Calculated results with some random noise added

Within approximate HSE06, the H_{i}-V_{N} associate in Si2N2O (disilicon dinitride oxide) (space group Cmc2_1) (remark: v_N–H_i(0) can rearrange into a lower defect; v_N–H_i can rearrange into a lower defect) is found to have a transition level above valence band (+2/0) of 1.41 eV.
C on O's site next to Sr on Zr's site in monoclinic ZrO2 (space group P21/c) was studied in approximate HSE06, where its transition level above valence band (-2/-4) equals 4.08 eV.